Surrogate-model predictions.

When YMgNbO₅ in P2₁/m, monoclinic is calculated with ML-DFT (r2SCAN), the predicted band gap Eg is 3.84 eV.
When Ba₄Mg₂Zn₉Rh₃ in P-42m, tetragonal is calculated with ML-DFT (r2SCAN), the plasma frequency ωp is 3.04 eV.
We ran ML-DFT (r2SCAN) on crystalline Ir₃Tc in contact with a-HfO₂ (remark: a learned potential made the glass) and found that its unrelaxed work of adhesion is 1.74 J/m2.
When H₂SiCO in Cmc2₁, orthorhombic is calculated with ML-r²SCAN+rVV10, the direction-averaged phonon thermal conductivity of the isotopically pure crystal at 300 K from the Boltzmann transport equation with r2SCAN is 14.6 W m⁻¹ K⁻¹.
We ran ML-DFT (r2SCAN) on MgMoSn₄ in I4/mcm, tetragonal and found that its plasma frequency ωp is 3.07 eV.
We ran ML-DFT (r2SCAN) on non-crystalline aluminum strontium titanium silicon oxide (Al₀.₄₄Sr₀.₃₈Ti₀.₁₁Si₀.₀₇O₁.₄) (remark: a learned potential made the glass) and found that its energy of formation is -3.20 eV atom⁻¹.
We ran ML-DFT (r2SCAN) on AgCu₂TaS₄ in Pma2, orthorhombic and found that its electronic contribution to the dielectric constant from r2SCAN is 5.81.
We ran ML-DFT (r2SCAN) on ZrCa₃Ni in Cmcm, orthorhombic and found that its formation energy is 0.02 eV atom⁻¹.